ML-HSE06 predicts that Br on Se's site in BaSe3 [P-421m] (remark: further charges may be stable) has a transition level above valence band (+1/0) of 0.8 eV.

ML-r2SCAN+rVV10 with HSE06 band edges gives a chlorine interstitial in Cs₂LiErCl₆ [Fm3̄m, No. 225] (remark: further charges may be stable; 4f levels left out) a transition level above valence band (+1/0) of 1.7 eV.

ML-r2SCAN with HSE06 band edges gives Se on Hg's site in HgZnSe2 [Cmc21] (remark: further charges may be stable) a transition level above valence band (+1/0) of 0.3 eV.

ML-HSE06 predicts that S on Ge's site in PbCdGeS4 [I-4] (remark: further charges may be stable) has a transition level above valence band (+1/0) of 1.0 eV.

ML-DD-RSH-CAM predicts that a lanthanum dopant on a silver site in AgRhS₂ [R3̄m, No. 166] (remark: further charges may be stable) has a transition level above valence band (+1/0) of 1.5 eV.

ML-HSE06 predicts that Si on In's site in ScInS3 [Pnma] (remark: further charges may be stable) has a transition level above valence band (+1/0) of 2.6 eV.

ML-HSE06 predicts that arsenic on the fluorine site in BaSrAsF [P4/nmm, No. 129] (remark: further charges may be stable) has a transition level above valence band (+1/0) of 0.6 eV.

ML-r2SCAN+rVV10 with HSE06 band edges predicts that Y on Mg's site in AgMgInSe3 [Cm] (remark: further charges may be stable) has a transition level above valence band (+1/0) of 1.2 eV.

ML-HSE06 gives Zr on Y's site in Y2O2S [P-3m1] (remark: further charges may be stable) a transition level above valence band (+1/0) of 3.7 eV.

ML-HSE06 gives a tin dopant on an arsenic site in LiBaAs [P6̄m2, No. 187] (remark: further charges may be stable) a transition level above valence band (+1/0) of 0.2 eV.

ML-DD-RSH-CAM predicts that a phosphorus vacancy in CoSbP [Pbca, No. 61] (remark: further charges may be stable) has a transition level above valence band (+1/0) of 0.2 eV.

ML-HSE06 gives interstitial H in AgCd2AlO4 [I-42m] (remark: further charges may be stable) a transition level above valence band (+1/0) of 1.4 eV.

ML-DD-RSH-CAM gives Cl on Se's site in As2Se3 [P21/c] (remark: further charges may be stable) a transition level above valence band (+1/0) of 1.3 eV.

ML-HSE06 predicts that Sm on Cd's site in Cd2MnSiP4 [I-4] (remark: further charges may be stable; 4f levels left out) has a transition level above valence band (+1/0) of 1.0 eV.

ML-r2SCAN+rVV10 with HSE06 band edges gives Sb vacancy in VFeSb [F-43m] (remark: further charges may be stable) a transition level above valence band (+1/0) of 0.7 eV.

ML-HSE06 gives a chlorine dopant on an oxygen site in Ga₃AlO₆ [P1̄, No. 2] (remark: further charges may be stable) a transition level above valence band (+1/0) of 4.6 eV.

ML-r2SCAN with HSE06 band edges predicts that a fluorine dopant on an oxygen site in TlHCO₂ [Pnna, No. 52] (remark: further charges may be stable) has a transition level above valence band (+1/0) of 2.7 eV.

ML-HSE06 gives As on Cr's site in KGaCr2O8 [C2/m] (remark: further charges may be stable) a transition level above valence band (+1/0) of 0.7 eV.

ML-r2SCAN+rVV10 with HSE06 band edges predicts that an indium dopant on a cadmium site in AgCuCdSnTe₄ [I4̄, No. 82] (remark: further charges may be stable) has a transition level above valence band (+1/0) of 0.5 eV.

ML-r2SCAN with HSE06 band edges predicts that a potassium vacancy in KLiSO₄ [P6₃, No. 173] (remark: further charges may be stable) has a transition level above valence band (+1/0) of 0.5 eV.

ML-DD-RSH-CAM gives a tellurium vacancy in Mg₂SnBiTeF₇ [I4/mmm, No. 139] (remark: further charges may be stable) a transition level above valence band (+1/0) of 1.5 eV.

ML-HSE06 predicts that a phosphorus dopant on a silicon site in AgCuCdSiTe₄ [I4̄, No. 82] (remark: further charges may be stable) has a transition level above valence band (+1/0) of 0.6 eV.

ML-r2SCAN with HSE06 band edges gives Zr on Tm's site in TmV3O9 [C2/c] (remark: further charges may be stable; 4f levels left out) a transition level above valence band (+1/0) of 3.3 eV.

ML-r2SCAN with HSE06 band edges gives an oxygen vacancy in K₂Cd₂Sb₄N₆O₁₉ [P1̄, No. 2] (remark: further charges may be stable) a transition level above valence band (+1/0) of 1.5 eV.

ML-r2SCAN with HSE06 band edges gives a terbium dopant on a strontium site in Ba₆SrZr(BO₃)₆ [R3̄, No. 148] (remark: further charges may be stable; 4f levels left out) a transition level above valence band (+1/0) of 4.7 eV.

ML-r2SCAN with HSE06 band edges predicts that a hafnium dopant on a zinc site in BaTm₂ZnCr₄Hg₂O₁₉ [C2/c, No. 15] (remark: further charges may be stable; 4f levels left out) has a transition level above valence band (+1/0) of 2.9 eV.

ML-r2SCAN with HSE06 band edges gives interstitial N in YWN3 [P21/m] (remark: further charges may be stable) a transition level above valence band (+1/0) of 1.4 eV.

ML-r2SCAN with HSE06 band edges predicts that a nickel dopant on a scandium site in ScAlN₂ [Pmc2₁, No. 26] (remark: further charges may be stable) has a transition level above valence band (+1/0) of 0.7 eV.

ML-r2SCAN+rVV10 with HSE06 band edges predicts that interstitial hydrogen in Ba₂GeAs₂ [P2₁/c, No. 14] (remark: further charges may be stable) has a transition level above valence band (+1/0) of 0.4 eV.

ML-r2SCAN with HSE06 band edges gives Mn on Y's site in BaY2Si2O7F2 [P-1] (remark: further charges may be stable) a transition level above valence band (+1/0) of 1.5 eV.

ML-r2SCAN with HSE06 band edges predicts that La on Mg's site in MgSiN2 [Pbca] (remark: further charges may be stable) has a transition level above valence band (+1/0) of 4.6 eV.

ML-DD-RSH-CAM predicts that an aluminum dopant on a zinc site in Cu₆Zn₃Sn₃Se₄S₈ [Cm, No. 8] (remark: further charges may be stable) has a transition level above valence band (+1/0) of 1.3 eV.